Estimated by a model fitted to DFT

Formula	Symmetry	System	Theory	Remark	Result
c-silicon	-	pair made of interstitial fluorine and interstitial cobalt (F<sub>i</sub>–Co<sub>i</sub>)	ML-predicted HSE06	shallow levels aren't counted	(+2/0) CTL above the VBM 0.26 eV
alpha-alumina	-	pair made of interstitial carbon and substitutional silicon on the aluminum site (C<sub>i</sub>–Si<sub>Al</sub>)	ML-estimated HSE06	shallow levels aren't counted	acceptor ionization energy (0/−1) 5.08 eV
zinc blende indium phosphide	-	pair made of substitutional gallium on the phosphorus site and substitutional fluorine on the phosphorus site (GaP–FP)	ML-HSE06	shallow levels aren't counted	(+1/0) CTL above the VBM 0.61 eV
cubic Sc2O3	Ia-3	complex of a Na-on-Sc substitution and a Zr-on-Sc substitution	surrogate HSE06	shallow levels aren't counted	(−1/−3) CTL above the VBM 5.67 eV
CuAu-type GaInAs<sub>2</sub>	-	pair made of substitutional lithium on the indium site and substitutional calcium on the indium site (LiIn–CaIn), ordered alloy structure	ML-predicted HSE06	shallow levels aren't counted	(−1/−2) CTL above the VBM 0.35 eV
sinoite (disilicon dinitride oxide)	-	pair made of a nitrogen-on-oxygen antisite defect and substitutional beryllium on the silicon site (NO–BeSi)	ML-predicted HSE06	shallow levels aren't counted	(+2/+1) CTL above the VBM 0.56 eV
beta-silicon nitride	-	pair made of substitutional carbon on the silicon site and substitutional boron on the silicon site (CSi–BSi)	ML-HSE06	shallow levels aren't counted	acceptor ionization energy (0/−1) 1.65 eV
monoclinic ZrO2	P21/c	Ca on Zr's site next to W on Zr's site	estimated HSE06	shallow levels aren't counted	(+3/+2) CTL above the VBM 0.21 eV
monoclinic gallium oxide	-	pair made of substitutional scandium on the gallium site and substitutional magnesium on the gallium site (ScGa–MgGa)	ML-HSE06	shallow levels aren't counted	(+1/0) CTL above the VBM 0.45 eV
IGZO (InGaZnO<sub>4</sub>)	P2/m	pair made of substitutional magnesium on the gallium site and substitutional beryllium on the zinc site (MgGa–BeZn), ordered alloy structure	surrogate HSE06	shallow levels aren't counted	acceptor ionization energy (0/−1) 0.71 eV
3C-silicon carbide	-	pair made of substitutional nickel on the silicon site and substitutional germanium on the silicon site (NiSi–GeSi)	ML-estimated HSE06	shallow levels aren't counted	(+1/0) CTL above the VBM 0.12 eV
wurtzite gallium nitride	-	pair made of substitutional tungsten on the gallium site and substitutional carbon on the nitrogen site (WGa–CN)	estimated HSE06	shallow levels aren't counted	(+1/0) CTL above the VBM 2.55 eV
anatase (titanium dioxide)	-	pair made of interstitial sodium and substitutional carbon on the titanium site (Na<sub>i</sub>–C<sub>Ti</sub>)	ML-estimated HSE06	shallow levels aren't counted	(+2/+1) CTL above the VBM 0.67 eV
HfSiO4	I41/amd	Re on Hf's site next to Sn on Si's site	ML-estimated HSE06	shallow levels aren't counted	(+3/+2) CTL above the VBM 1.7 eV
alpha-quartz SiO2	P3221	Sr on Si's site next to a vacancy of O	estimated HSE06	shallow levels aren't counted	(+1/0) CTL above the VBM 2.28 eV
rhombohedral LaAlO3	R-3c	As on O's site next to Zn on La's site	estimated HSE06	shallow levels aren't counted	(+4/+2) CTL above the VBM 1.48 eV
zinc-blende ZnSe	F-43m	interstitial Mn next to interstitial Zn	surrogate HSE06	shallow levels aren't counted	(+1/0) CTL above the VBM 2.27 eV
hexagonal La2O3	P-3m1	Ge on La's site next to Lu on La's site	ML-predicted HSE06	shallow levels aren't counted	(+2/+1) CTL above the VBM 0.56 eV
boron nitride (BN)	F-43m	pair made of interstitial lithium and substitutional fluorine on the nitrogen site (Li<sub>i</sub>–F<sub>N</sub>)	ML-estimated HSE06	shallow levels aren't counted	(+1/−1) CTL above the VBM 4.3 eV
rutile tin dioxide	P4<sub>2</sub>/mnm	pair made of interstitial nickel and substitutional carbon on the tin site (Ni<sub>i</sub>–C<sub>Sn</sub>)	ML-estimated HSE06	shallow levels aren't counted	(+3/+2) CTL above the VBM 0.12 eV
cubic diamond (carbon)	-	potassium-vacancy complex (VC–KC)	ML-predicted HSE06	shallow levels aren't counted	(−3/−4) CTL above the VBM 4.68 eV
HZO (HfZrO<sub>4</sub>)	Pc	pair made of a zirconium vacancy and substitutional nitrogen on the oxygen site (VZr–NO), ordered alloy structure	ML-predicted HSE06	shallow levels aren't counted	(+1/0) CTL above the VBM 2.3 eV
bixbyite indium oxide	-	pair made of interstitial hydrogen and substitutional bromine on the oxygen site (H<sub>i</sub>–Br<sub>O</sub>)	ML-estimated HSE06	shallow levels aren't counted	(+4/+2) CTL above the VBM 0.07 eV
rutile germanium dioxide	-	pair made of a native germanium interstitial and substitutional titanium on the germanium site (Ge<sub>i</sub>–Ti<sub>Ge</sub>)	ML-HSE06	shallow levels aren't counted	(+4/+2) CTL above the VBM 2.33 eV
cubic yttrium oxide	Ia-3	pair made of substitutional hafnium on the yttrium site and substitutional carbon on the yttrium site (HfY–CY)	ML-HSE06	shallow levels aren't counted	(+4/+3) CTL above the VBM 0.08 eV
2H-aluminum nitride	-	pair made of substitutional molybdenum on the aluminum site and substitutional lanthanum on the aluminum site (MoAl–LaAl)	ML-HSE06	shallow levels aren't counted	(+3/+2) CTL above the VBM 1.04 eV
wurtzite ZnO	P63mc	Mn on Zn's site next to a vacancy of O	ML-predicted HSE06	shallow levels aren't counted	(+2/0) CTL above the VBM 1.73 eV
monoclinic hafnium oxide	-	pair made of interstitial chromium and substitutional sulfur on the oxygen site (Cr<sub>i</sub>–S<sub>O</sub>)	ML-estimated HSE06	shallow levels aren't counted	(+2/+1) CTL above the VBM 2.88 eV